Surrogate-model predictions

With surrogate HSE06, we obtain for an extra N atom between lattice sites immediately neighbouring one Fe atom in an interstitial position in θ-Al2O3 (remark: shallow levels aren't counted) a thermodynamic 0/-1 level above the valence band of 5.18 eV.
Calculations on a nearest-neighbor pair of an extra, interstitial nitrogen atom and a Ga_i interstitial in β-Ga2O3 with surrogate HSE06 (remark: shallow levels aren't counted) yield a +2/0 thermodynamic level (from VBM) of 4.09 eV.
Calculations on the In_La substitutional defect and one Li atom in place of a host La atom on neighbouring sites in hexagonal La2O3 with surrogate HSE06 (remark: shallow levels aren't counted) yield a transition level above valence band (-2/-4) of 4.85 eV.
Calculations on the O-on-Zr substitution and an interstitial Na atom on neighbouring sites in monoclinic ZrO2 with ML-estimated HSE06 (remark: shallow levels aren't counted) yield a ε(-4/-5) referenced to the valence band edge of 5.17 eV.
Calculations on a nearest-neighbor pair of lithium at a calcium site and lanthanum in place of one calcium atom in CaF2 (Fm-3m) with estimated HSE06 (remark: shallow levels aren't counted) yield a transition level for 0/-1 relative to the VBM of 9.36 eV.
With surrogate HSE06 hybrid DFT, we obtain for interstitial O next to interstitial vanadium (V, which isn't a vacancy) in diamond cubic Si (Fd-3m) (remark: shallow levels aren't counted) a double donor level (2+/+) above E$_{v}$ of 0.22 eV.
Calculations on Cu on Si's site next to Ga on Si's site in hafnon, HfSiO4 with ML-predicted HSE06 (remark: shallow levels aren't counted) yield a transition level for -3/-4 relative to the VBM of 4.25 eV.
Calculations on Zn occupying one Si site next to one P atom in place of a host Si atom in SiGe, ordered as zinc blende (the real alloy is random) with estimated HSE06 (remark: shallow levels aren't counted) yield a transition level above valence band (0/-1) of 0.12 eV.
Calculations on a nearest-neighbor pair of interstitial Ni and a Be atom at an interstitial site in h-BN (P63/mmc) with ML-estimated HSE06 (remark: shallow levels aren't counted) yield a transition level above valence band (+2/+1) of 2.1 eV.
Calculations on Nb at a site normally held by Ga next to substitutional Re on the Ga site in zinc-blende GaAs (F-43m) with estimated HSE06 (remark: shallow levels aren't counted) yield a transition level above valence band (0/-1) of 1.26 eV.
Calculations on the first-neighbour pair formed by an interstitial N atom and substitutional Be on the Si site in 4H-SiC with ML-HSE06 (remark: shallow levels aren't counted) yield a location of ε(0/-1) above the valence band edge of 1.41 eV.
Calculations on the Sn_Zn-K_i complex in wurtzite ZnO (P63mc) with estimated HSE06 (remark: shallow levels aren't counted) yield a +3/+2 level, VBM-referenced of 1.93 eV.
With ML-HSE06, we obtain for the B_In substitutional defect with Si substituting for In as its nearest neighbour in bixbyite In2O3 (remark: shallow levels aren't counted) a transition level for +2/+1 relative to the VBM of 0.76 eV.
With ML-predicted HSE06, we obtain for substitutional Sn on the Al site immediately neighbouring Sn at a site normally held by Al in zinc-blende AlAs (remark: shallow levels aren't counted) a ε(+2/+1) referenced to the valence band edge of 2.02 eV.
Calculations on S on Ge's site next to interstitial Li in diamond-cubic Ge (Fd-3m) with ML-HSE06 (remark: shallow levels aren't counted) yield a +1/-1 level relative to the VBM of 0.73 eV.
Calculations on N on O's site next to Sc on Hf's site in monoclinic HfO2 with estimated HSE06 (remark: shallow levels aren't counted) yield a position of the +2/+1 level above the VBM of 1.68 eV.